These calculated values have been blurred a little, so none is exact

Q: What does approximate HSE06 hybrid DFT give for the Mg–La complex (Mg$_{Hf}$–La$_{Hf}$) in HfO$_2$ (space group Pca2$_1$, #29) (remark: the host may rearrange around Mg_Hf(0))?
A: The pair binding energy (neutral defects, isolated defects minus complex) is 1.59 eV.

Q: What does approximate HSE06 hybrid DFT give for the Ta–Sb complex (Ta$_{Sn}$–Sb$_{Sn}$) in tetragonal rutile SnO$_2$?
A: The pair binding energy (p-type limit, E$_F$ = E$_v$, isolated defects minus complex) is -0.52 eV.

Task: estimate the approximate HSE06 hybrid DFT result for the N–H complex (N$_{i}$–H$_{i}$) in 4H-SiC (space group P6$_3$mc, #186) (remark: N_i can rearrange into a lower defect).
Answer: pair binding energy (neutral defects, isolated defects minus complex) 3.61 eV

Q: What does approximate HSE06 hybrid DFT give for the Sb–P complex (Sb$_{Si}$–P$_{Si}$) in zincblende SiGe (chemically ordered alloy) (remark: P_Si(+1) can rearrange into a lower defect)?
A: The pair binding energy (n-type limit, E$_F$ = E$_c$, isolated defects minus complex) is -0.28 eV.

Task: estimate the approximate HSE06 hybrid DFT result for Hf on Al's site next to a vacancy of Al in α-Al2O3 (space group R-3c) (remark: v_Al can rearrange into a lower defect).
Answer: pair binding energy (Hf$_{Al}$[+] + Vac$_{Al}$[−] -> (Hf$_{Al}$-Vac$_{Al}$)[0], isolated defects minus complex) 1.38 eV

Task: estimate the approximate HSE06 hybrid DFT result for the Ti–Ge complex (Ti$_{Zr}$–Ge$_{Zr}$) in monoclinic ZrO$_2$ (space group P2$_1$/c, #14).
Answer: pair binding energy (Ge$_{Zr}$[+] + Ti$_{Zr}$[0] -> (Ge$_{Zr}$-Ti$_{Zr}$)[+], isolated defects minus complex) 0.42 eV

Q: What does approximate HSE06 hybrid DFT give for the Ni–Bi complex (Ni$_{i}$–Bi$_{Si}$) in Si?
A: The pair binding energy (Bi$_{Si}$[0] + Ni$_{i}$[0] -> (Bi$_{Si}$-Ni$_{i}$)[0], isolated defects minus complex) is 0.06 eV.

Task: estimate the approximate HSE06 hybrid DFT result for Sc on Al's site next to a vacancy of N in wurtzite AlN (space group P63mc).
Answer: pair binding energy (Sc$_{Al}$[0] + Vac$_{N}$[−] -> (Sc$_{Al}$-Vac$_{N}$)[−], isolated defects minus complex) 1.05 eV

Q: What does approximate HSE06 hybrid DFT give for the vacancy–In complex (Vac$_{Zn}$–In$_{Zn}$) in ZnO?
A: The pair binding energy (In$_{Zn}$[+] + Vac$_{Zn}$[−] -> (In$_{Zn}$-Vac$_{Zn}$)[0], isolated defects minus complex) is 0.79 eV.

Task: estimate the approximate HSE06 hybrid DFT result for the Y–Y complex (Y$_{Hf}$–Y$_{Hf}$) in HfZrO$_4$ (space group Pc, #7) (chemically ordered alloy).
Answer: pair binding energy (Y$_{Hf}$[−] + Y$_{Hf}$[−] -> (Y$_{Hf}$-Y$_{Hf}$)[2−], isolated defects minus complex) -0.02 eV

Q: What does approximate HSE06 hybrid DFT give for the Mg–Ge complex (Mg$_{In}$–Ge$_{In}$) in c-In$_2$O$_3$?
A: The pair binding energy (Ge$_{In}$[+] + Mg$_{In}$[−] -> (Ge$_{In}$-Mg$_{In}$)[0], isolated defects minus complex) is 0.53 eV.

Task: estimate the approximate HSE06 hybrid DFT result for a divacancy (V2) (Vac$_{Ge}$–Vac$_{Ge}$) in Ge.
Answer: pair binding energy (E$_F$ = E$_v$ + E$_g$/2, isolated defects minus complex) 1.09 eV

Q: What does approximate HSE06 hybrid DFT give for the N–Mg complex (N$_{O}$–Mg$_{Al}$) in rhombohedral LaAlO$_3$ (space group R$\bar{3}$c, #167) (remark: Mg_Al–N_O(0) is lower with its parts further apart)?
A: The pair binding energy (neutral defects, isolated defects minus complex) is 1.11 eV.

Task: estimate the approximate HSE06 hybrid DFT result for the H–K complex (H$_{i}$–K$_{Sn}$) in alpha-SnO.
Answer: pair binding energy (neutral defects, isolated defects minus complex) 0.94 eV

Task: estimate the approximate HSE06 hybrid DFT result for the vacancy–Te complex (Vac$_{Sb}$–Te$_{Sb}$) in GaSb (remark: Te_Sb–v_Sb(0) can rearrange into a lower defect; the host may rearrange around Te_Sb–v_Sb(0); Te_Sb–v_Sb can rearrange into a lower defect; v_Sb(-1) can rearrange into a lower defect; v_Sb can rearrange into a lower defect).
Answer: pair binding energy (Te$_{Sb}$[+] + Vac$_{Sb}$[−] -> (Te$_{Sb}$-Vac$_{Sb}$)[0], isolated defects minus complex) 0.34 eV

Task: estimate the approximate HSE06 hybrid DFT result for C on O's site next to interstitial Li in β-Ga2O3 (space group C2/m) (remark: C_O–Li_i(+5) may not be converged; the host may rearrange around C_O–Li_i(+5); C_O(+5) may not be converged).
Answer: pair binding energy (Fermi level at the host's own trapped hole's level, isolated defects minus complex) -1.95 eV